Learned estimates of DFT results for real and hypothetical materials

tetragonal SrLa₈YAl₁₀ intermetallic in P4/mmm / ML-r²SCAN / bulk modulus 50.4 GPa
film of P4̄m2 HgCdTe₂ (100) [zincblende (110)] on P4₂/nmc ZrO₂ (100) / ML-r2SCAN+rVV10 with HSE06 band edges / valence offset (film less substrate) 3.08 eV
amorphous As14Si15Sb6Se65 / ML-r²SCAN (remark: a learned potential made the glass) / static dielectric constant 9.0
orthorhombic Be₃₆(CPN)(CN₂)₃₅ in Fmm2 / ML-r²SCAN / electronic permittivity by r2SCAN 3.56
Al0.625Ga0.375As/Al0.375Ga0.625As on In0.125Ga0.875P(110) / ML-HSE06 with spin–orbit coupling (remark: this method failed a lab check) / hole barrier from the first layer into the second -0.14 eV
glassy SiC₀.₁₅₅N₀.₅₆₉ (2.466 g/cm3) / ML-r2SCAN+rVV10 (remark: a learned potential made the glass) / Young's modulus 167 GPa
interface of Ga₀.₁₈₇₅Al₀.₈₁₂₅Sb with Hg₀.₂₅Zn₀.₆₂₅Cd₀.₁₂₅S₀.₅Te₀.₅ on InP(110) / ML-HSE06 with spin–orbit coupling (remark: this method failed a lab check) / electron barrier from the first layer into the second -0.46 eV
Rb2PdSr2 in Cmcm / ML-r2SCAN+rVV10 (remark: without LO-TO splitting) / top optical phonon 147 cm⁻¹
tetragonal Ca₂NiSi₂O₇ in P4̄2₁m, (110) surface, from the bulk band edges / ML-r2SCAN+U / ionization potential 5.87 eV
tetragonal Cs₂GdF₅ (cesium gadolinium fluoride) in P4/mnc / ML-r²SCAN / estimated band gap 5.95 eV
ZrO₂–Mo₃W interface / ML-r²SCAN (remark: a learned potential made the glass; this method failed a lab check) / effective work function 4.00 eV
triclinic Ta₅TiIn₃Pt₂₁ intermetallic in P1 / ML-r2SCAN+rVV10 / energy of formation -0.70 eV per atom
hexagonal PbBe₄TiO₇ (lead beryllium titanium oxide) in P6₃mc / ML-r²SCAN / mean electron mass 3.5 electron masses
OsTe2 in Pnnm, interstitial H / ML-r2SCAN with HSE06 band edges (remark: further charges may be stable) / transition level above valence band (+1/0) 1.01 eV
crystalline Ta3Cd on amorphous ZrO2 with 7 O/nm² between them / ML-r²SCAN (remark: a learned potential made the glass) / unrelaxed work of separation 2.80 J/m²
amorphous La62Al38 oxide / ML-r²SCAN (remark: a learned potential made the glass) / static dielectric constant 19.5